Surrogate-model predictions

[surrogate r2SCAN+rVV10] Pd4Se(110)/PaAs2(001): work of separation W_sep = 2.76 J/m^2
[surrogate r2SCAN+rVV10] NiB(110)/Y2C3(110): work of separation W_sep = 3.27 J/m^2